A fitted model's guesses for real and hypothetical materials (not first-principles results):

Cu3 Ho1 Nb4 O16 V1 W1 (Cm); ML-r2SCAN+U; mean electron mass 2.30 m_e
O8 Sc1 Tl1 W2 (P-3m1); ML-r2SCAN+rVV10; mean electron mass 1.42 m_e
VReN4H4 (Pmma); ML-r2SCAN+rVV10; mean electron mass 1.35 m_e
B4 Cs1 O8 Pb2 (P4/mnc); ML-r2SCAN; mean electron mass 1.13 m_e
F8 Ge1 Zn2 (C2/m); ML-r2SCAN; mean electron mass 0.49 m_e
H4 N4 Tc1 V1 (Pmma); ML-r2SCAN+rVV10; mean electron mass 1.46 m_e
AgAu2Ge2Si3P6 (I-42m); ML-r2SCAN; mean electron mass 0.28 m_e
Cs2 Nb1 Ni1 S4 (Fddd); ML-r2SCAN+rVV10; mean electron mass 14.9 m_e
Ca2 K3 N6 U1 (C2/m); ML-r2SCAN+rVV10; mean electron mass 7.1 m_e
Al1 Ca3 Cl1 O14 Si3 Ti2 (P-1); ML-r2SCAN; mean electron mass 3.1 m_e
Cl2 H2 Mn1 (C2/m); ML-r2SCAN+U+rVV10; mean electron mass 2.07 m_e
Na2YAcS4 (P2/m); ML-r2SCAN+rVV10; mean electron mass 0.62 m_e